ML-r2SCAN+rVV10 gives orthorhombic La3As2P [No. 71] an ε_2^inter(1.5 eV) of 8.8.
ML-r2SCAN predicts that orthorhombic Pd4AuGa [No. 65] has an ε_2^inter(1.5 eV) of 24.6.
ML-r2SCAN gives orthorhombic SrAc2 [No. 74] an ε_2^inter(1.5 eV) of 23.8.
ML-r2SCAN gives orthorhombic LaAuGa2 [No. 63] an ε_2^inter(1.5 eV) of 28.3.